trigonal AlSiO3 (space group #162) (temperature: 300 K) was studied in ML-r2SCAN, where its phonon frequency below which 90% of the heat is carried equals 290 cm⁻¹.
monoclinic Rb3LiIrO4 (space group #15) (temperature: 300 K) was studied in ML-r2SCAN, where its phonon frequency below which 90% of the heat is carried equals 206 cm⁻¹.
rhombohedral Mn5VCl12 (space group #148) (temperature: 300 K) was studied in ML-r²SCAN+U+rVV10, where its phonon frequency below which 90% of the heat is carried equals 100 cm⁻¹.
In5Te5Br (space group Pmn21) (at 300 K) was studied in ML-r2SCAN, where its phonon frequency below which 90% of the heat is carried equals 97 cm⁻¹.
Within ML-r²SCAN+rVV10, orthorhombic AgInSnO4 (space group #74) (temperature: 300 K) is found to have a phonon frequency below which 90% of the heat is carried of 239 cm⁻¹.
Within ML-r2SCAN, monoclinic ZnGe4O9 (space group #5) (temperature: 300 K) is found to have a phonon frequency below which 90% of the heat is carried of 175 cm⁻¹.
Within ML-r2SCAN, tetragonal Ag4OI2 (space group #139) (temperature: 300 K) is found to have a phonon frequency below which 90% of the heat is carried of 142 cm⁻¹.
Zn4Ti3O10 (space group Pbca) (at 300 K) was studied in ML-r2SCAN, where its phonon frequency below which 90% of the heat is carried equals 242 cm⁻¹.
BaSnP2S8 (space group P-3) (at 300 K) was studied in ML-r²SCAN+rVV10, where its phonon frequency below which 90% of the heat is carried equals 191 cm⁻¹.
Within ML-r2SCAN, tetragonal Sr7MgPt4N8 (space group #81) (temperature: 300 K) is found to have a phonon frequency below which 90% of the heat is carried of 113 cm⁻¹.
rhombohedral MgGa2Se4 (space group #166) (temperature: 300 K) was studied in ML-r²SCAN+rVV10, where its phonon frequency below which 90% of the heat is carried equals 97 cm⁻¹.
Within ML-r²SCAN+rVV10, tetragonal Al2SbP (space group #122) (temperature: 300 K) is found to have a phonon frequency below which 90% of the heat is carried of 107 cm⁻¹.
Within ML-r²SCAN+rVV10, monoclinic Ca2TeS (space group #5) (temperature: 300 K) is found to have a phonon frequency below which 90% of the heat is carried of 116 cm⁻¹.
monoclinic Ra2TiO4 (space group #14) (temperature: 300 K) was studied in ML-r2SCAN, where its phonon frequency below which 90% of the heat is carried equals 179 cm⁻¹.
Within ML-r²SCAN+U, monoclinic MnCl3 (space group #15) (temperature: 300 K) is found to have a phonon frequency below which 90% of the heat is carried of 132 cm⁻¹.
Within ML-r2SCAN, tetragonal MgZnGe2As4 (space group #82) (temperature: 300 K) is found to have a phonon frequency below which 90% of the heat is carried of 99 cm⁻¹.
Within ML-r2SCAN, triclinic Ce3GdAs2Br6 (space group #1) (temperature: 300 K) is found to have a phonon frequency below which 90% of the heat is carried of 97 cm⁻¹.
orthorhombic Mg7Zn10As2Te14 (space group #42) (temperature: 300 K) was studied in ML-r2SCAN, where its phonon frequency below which 90% of the heat is carried equals 66.1 cm⁻¹.
Within ML-r2SCAN, triclinic K4TaSb3O12 (space group #2) (temperature: 300 K) is found to have a phonon frequency below which 90% of the heat is carried of 253 cm⁻¹.
Within ML-r²SCAN+rVV10, orthorhombic LaAgOSe (space group #35) (temperature: 300 K) is found to have a phonon frequency below which 90% of the heat is carried of 369 cm⁻¹.
Ag9As2PO12 (space group P212121) (at 300 K) was studied in ML-r2SCAN, where its phonon frequency below which 90% of the heat is carried equals 194 cm⁻¹.
cubic Na2Ni2As3O9N (space group #198) (temperature: 300 K) was studied in ML-r2SCAN, where its phonon frequency below which 90% of the heat is carried equals 115 cm⁻¹.
Within ML-r²SCAN+U, Sr2Ni3O8 (space group C2/m) (at 300 K) is found to have a phonon frequency below which 90% of the heat is carried of 192 cm⁻¹.
Within ML-r2SCAN, monoclinic Al2Cd3As2SeS2 (space group #4) (temperature: 300 K) is found to have a phonon frequency below which 90% of the heat is carried of 77 cm⁻¹.
monoclinic HfTi4C3O16 (space group #10) (temperature: 300 K) was studied in ML-r2SCAN, where its phonon frequency below which 90% of the heat is carried equals 280 cm⁻¹.
Within ML-r²SCAN+rVV10, monoclinic Ag2HgGeTeSe3 (space group #8) (temperature: 300 K) is found to have a phonon frequency below which 90% of the heat is carried of 103 cm⁻¹.
Within ML-r2SCAN, orthorhombic MnThSe3 (space group #63) (temperature: 300 K) is found to have a phonon frequency below which 90% of the heat is carried of 137 cm⁻¹.
Within ML-r2SCAN, orthorhombic Ti2N2S (space group #71) (temperature: 300 K) is found to have a phonon frequency below which 90% of the heat is carried of 315 cm⁻¹.
Within ML-r2SCAN, rhombohedral CaSi(BO3)2 (space group #148) (temperature: 300 K) is found to have a phonon frequency below which 90% of the heat is carried of 303 cm⁻¹.
monoclinic Ti3Ge2O9 (space group #15) (temperature: 300 K) was studied in ML-r²SCAN+U, where its phonon frequency below which 90% of the heat is carried equals 213 cm⁻¹.
orthorhombic Ta5I9Br6O5 (space group #51) (temperature: 300 K) was studied in ML-r²SCAN+rVV10, where its phonon frequency below which 90% of the heat is carried equals 231 cm⁻¹.
monoclinic ScAl2SbO3 (space group #15) (temperature: 300 K) was studied in ML-r2SCAN, where its phonon frequency below which 90% of the heat is carried equals 248 cm⁻¹.